These calculated values have been blurred a little, so none is exact

| Crystal | Case | Theory | Remark | ε(1+/2+) − E$_{v}$ [eV] |
|---|---|---|---|---|
| ferroelectric orthorhombic hafnium oxide | lanthanum-fluorine pair (LaHf–FO) | approximate DFT-HSE06 | the host may rearrange around F_O–La_Hf(+2) | 0.64 |